Predictions of a model fitted to DFT (not simulated directly)

ML-r2SCAN meta-GGA gives Al5Ag4In4 (space group I4/m, tetragonal) a mean interband ε″ (800–2500 nm) of 84.3.
ML-r2SCAN meta-GGA predicts that Fe4Pd15Pt (space group P4/mmm, tetragonal) has a resistivity–mean free path product (ρλ) of 12.3 ×10⁻¹⁶ Ω m².
ML-r2SCAN+rVV10 shifted to the HSE06 gap predicts that HgGaSeI (space group P3m1, trigonal) has a long-wavelength limit of the optical refractive index n∞ of 2.65.
ML-HSE06 + spin-orbit coupling gives the junction between In0.6875Al0.1875Ga0.125As and InAs, coherently strained to (001)-oriented InAs an estimated bandgap of the first layer of 0.537 eV.
ML-r2SCAN meta-GGA predicts that ErRu2SbP (space group Cmcm, orthorhombic) has an imaginary dielectric function ε2 (interband only) at 1.5 eV of 18.3.
ML-r2SCAN+U gives NiScO4 (space group Cmcm, orthorhombic) a saturation magnetic polarisation Js of 0.066 T.
ML-r2SCAN meta-GGA gives YMnZr2N4 (space group R3m) a cohesive energy per atom with spin-orbit coupling (SOC) of 6.26 eV atom⁻¹.
ML-r2SCAN meta-GGA gives Zr7TiCo3Sb8Ir5 (space group I4/m) (at 300 K) a cutoff frequency for 90% of the phonon heat transport of 119 1/cm.